Values estimated by a neural network for materials that may not exist (not simulated directly).

| Compound | Space group | Case | Functional | Remark | Result |
|---|---|---|---|---|---|
| Ti$_{2}$BaO$_{5}$ | C2, #5 | Ba interstitial | ML-HSE | further charges may be stable | transition level above valence band (+1/0) 3.6 eV |
| SrTiO3 | I4/mcm | (100) surface | ML-r²SCAN | - | ionization energy 6.4 eV |
| non-crystalline 54.1HfO$_{2}$·25.4TiO$_{2}$·10.5Ta$_{2}$O$_{5}$·9.9ZrO$_{2}$ | - | - | ML-r²SCAN | a learned potential made the glass | static dielectric constant 21 |
| Mg | P63/mmc | dilute Sn solute | ML-r²SCAN | - | heat of solution from its element -0.3 eV |
| single-layer HfSe$_{2}$ in contact with TaN (110) | - | - | ML-r2SCAN+rVV10 with HSE06 band edges | this method failed a lab check | electron barrier 0.1 eV |
| CaRu2O6 | P63/mcm | - | ML-r2SCAN and HSE06 | - | static dielectric constant 18 |
| Ga$_{3}$TiAg | Pnma, #62 | (101) surface | an ML model of the study of adsorption in HSE06+D4 (starting from r2SCAN+rVV10's structures) | - | adsorption energy of CO by HSE06+D4 -1.6 eV |
| BeCd$_{3}$Te$_{4}$ | I-42m, #121 | temperature: 300 | ML-r²SCAN | - | mean lattice thermal conductivity with one isotope of each element at 300 K by the Boltzmann equation in r2SCAN 5 W/(m K) |